| Crystal | Method | Density [g/cc] |
|---|---|---|
| amorphous Si67Y22Ti11 oxynitride with 21% N | an ML model of a learned potential | 3.24 |
| glassy AsTe (atomic ratio As:Te = 12:88) | an ML model of a learned potential | 5.78 |
| glassy GeSiTe (atomic ratio Ge:Si:Te = 12:7:81) | an ML model of a learned potential | 5.23 |
| amorphous As84Mg10Al6 oxide | an ML model of a learned potential | 3.44 |
| glassy Ga$_{28.9}$Al$_{14.2}$O$_{41.6}$N$_{15.4}$ | an ML model of a learned potential | 3.95 |
| amorphous Si52Y24Ta24 oxide | an ML model of a learned potential | 4.27 |
| amorphous Sb15Ge24Te61 | an ML model of a learned potential | 5.72 |
| amorphous Al52As48 oxynitride with 26% N | an ML model of a learned potential | 3.64 |
| glassy GaGeTe (atomic ratio Ga:Ge:Te = 9:15:76) | an ML model of a learned potential | 5.37 |
| amorphous Ge15As9O56Se20 | an ML model of a learned potential | 3.55 |
| glassy Si$_{22}$Ta$_{8.1}$Y$_{2.3}$O$_{67.6}$ | an ML model of a learned potential | 3.62 |
| glassy Te$_{18.4}$Y$_{8.1}$Al$_{6.4}$Ta$_{2.5}$O$_{64.7}$ | an ML model of a learned potential | 4.79 |